These calculated values have been blurred a little, so none is exact

Calculations on Zn diffusing interstitially in corundum Al2O3 (+2 charge state) with approximate HSE06 hybrid DFT yield an energy barrier for three-dimensional migration of 1.99 eV. Calculations on Al_B-Al_B in hexagonal BN with approximate HSE06 hybrid DFT (remark: Al_B–Al_B(-1) has rearranged away from the named sites) yield a pairing energy for Al_B[1-] + Al_B[0] → (Al_B–Al_B)[1-] (energy cost of separating the pair) of 1.33 eV.